Estimates from a network trained on simulations for possibly hypothetical materials

We ran ML-r2SCAN on Li$_{2}$SeO$_{4}$·H$_{2}$O (#4) (remark: without LO-TO splitting) and found that its top zone-centre optical mode is 3706 cm⁻¹.
We ran ML-r2SCAN on a dilute Mo solute in Zn (Fm-3m) and found that its heat of solution ΔH$_{sol}$ from the pure element is 1.16 eV.
When a (131) slab of Mg$_{2}$Zr$_{3}$Al$_{2}$Zn$_{3}$ (#65) is calculated with ML-PBEsol, the electron work function is 4.09 eV.
We ran ML-r2SCAN+rVV10 on C$_{14}$H$_{12}$CdO$_{8}$Se (#13) and found that its compression modulus is 19.4 GPa.
When Li$_{12}$TaMo$_{5}$O$_{24}$ (#1) is calculated with ML-HSE06, the E$_{f}$ is -2.17 eV/atom.
When Hf2Nb3B6Ir4Ru5 (P4/mmm) is calculated with ML-HSE06, the estimated bandgap energy is 0.00 eV.
When Na2S3 (C2) is calculated with ML-r2SCAN and r2SCAN+rVV10, the clamped-ion dielectric permittivity ε(∞) is 4.46.
We ran ML-r2SCAN with HSE06 band edges on yttrium dodecaboride on top of 6H-SiC(000-1) (remark: this method failed a lab check) and found that its n-type barrier height is 1.77 eV.
When a neutral vacant tellurium site in LiGa$_{2}$AgTe$_{2}$Se$_{2}$ (#15) (in the tellurium-rich limit) is calculated with ML-r2SCAN+rVV10, the ΔE$_{f}$ is 2.27 eV.
We ran ML-r2SCAN+U on CrMo$_{2}$O$_{6}$ (#7) and found that its shear modulus G is 108 GPa.
We ran ML-r2SCAN+rVV10 on a (100) slab of Ti$_{12}$Bi$_{2}$Ir$_{3}$ (#47) and found that its surface energy per unit area is 1.95 J m-2.
When lead-site dysprosium in NaPbB$_{5}$O$_{9}$ (#14) is calculated with ML-DD-RSH-CAM (remark: further charges may be stable; 4f levels left out), the acceptor ionization energy (0/−) is 6.48 eV.
We ran ML-r2SCAN on minrecordite CaZn(CO$_{3}$)$_{2}$ and found that its compression modulus is 106 GPa.
When LiAl3TlN3O13 (Pca21, orthorhombic) is calculated with ML-HSE06, the estimated bandgap energy is 4.96 eV.
We ran ML-r2SCAN on Ac$_{3}$Al$_{5}$S$_{12}$ (#230) and found that its CBM effective mass is 0.56 mₑ.
When AcHoSi$_{2}$O$_{7}$ (#9) (temperature: 300) is calculated with ML-r2SCAN, the r2SCAN-BTE orientationally averaged lattice thermal conductivity at 300 K in the isotopically pure limit is 2.06 W m-1 K-1.
When the a-SiO$_{2}$/a-HfO$_{2}$ heterostructure with a ternary oxide interlayer of 50 cation% Mg and 50 cation% Te is calculated with ML-r2SCAN (remark: a learned potential made the glass; this method failed a lab check; the HfO2 is largely crystalline), the Vth change is -0.524 V.
We ran an ML model of a dielectric-dependent hybrid with spin–orbit coupling on a β-AlYO$_{3}$/β-Ga$_{2}$O$_{3}$ heterostructure, coherently strained to (−201)-oriented β-Al$_{1.25}$In$_{0.5}$Ga$_{0.25}$O$_{3}$ (remark: this method failed a lab check) and found that its valence band discontinuity ΔE$_{v}$ (positive if higher in β-AlYO$_{3}$) is -0.14 eV.
We ran ML-r2SCAN with HSE06 band edges on ZrOs on Si(110), with segregated Ge (remark: this method failed a lab check) and found that its n-type barrier height is 0.33 eV.
When a neutral vacant zinc site in LaAu$_{3}$Zn$_{5}$ (#55) (in the zinc-rich limit) is calculated with ML-r2SCAN, the ΔE$_{f}$ is 0.74 eV.
We ran ML-PBEsol on Ce$_{2}$MnAl$_{9}$CrW (#216) and found that its E$_{f}$ is -0.19 eV/atom.
We ran ML-r2SCAN+rVV10 on a (01-13) slab of YSb$_{4}$Te$_{7}$ (#164) and found that its electron work function is 4.40 eV.
When fcc aluminum(100) on an orthorhombic AlInN$_{2}$(010) [wurtzite (10-10)] substrate is calculated with ML-r2SCAN+rVV10 with HSE06 band edges (remark: this method failed a lab check), the n-type barrier height is 0.40 eV.
When amorphous Ta51Ti32Ga17 oxide is calculated with ML-r2SCAN (remark: a learned potential made the glass), the DC dielectric constant is 19.2.
We ran ML-HSE06 on Ca$_{3}$AsN (#221) and found that its E$_{f}$ is -1.15 eV/atom.
When a hafnium nitride (100) contact to monolayer lead iodide is calculated with ML-r2SCAN+rVV10 with HSE06 band edges (remark: this method failed a lab check), the n-type barrier height is 0.51 eV.
When Cs4Ge2Br3Cl9 (Aea2) is calculated with ML-r2SCAN+U+rVV10, the CBM effective mass is 0.73 mₑ.
We ran ML-r2SCAN on Lu$_{5}$Si$_{3}$ on top of silicon(001), with Te segregated at the interface and found that its interface energy is 0.70 J m-2.
When a neutral vacant nitrogen site in Zn$_{4}$AlC$_{2}$N (#156) (in the nitrogen-rich limit) is calculated with ML-r2SCAN, the ΔE$_{f}$ is 1.96 eV.
We ran an ML model of a dielectric-dependent hybrid with spin–orbit coupling on PbTi0.25Ge0.75O3/AgSbO3 on NaTa0.25Sb0.75O3(001) (remark: this method failed a lab check) and found that its conduction band discontinuity ΔE$_{c}$ (positive if higher in AgSbO$_{3}$) is -2.00 eV.
When oxygen-site chlorine in Mg$_{3}$WO$_{6}$ (#148) is calculated with ML-r2SCAN with HSE06 band edges (remark: further charges may be stable), the (+/0) CTL above the VBM is 3.82 eV.
When a-Fe-H-Si (19 at.% H and 11 at.% Si, balance Fe, ρ = 3.136 g/cm³) is calculated with ML-r2SCAN+rVV10 (remark: a learned potential made the glass), the Young's modulus is 300 GPa.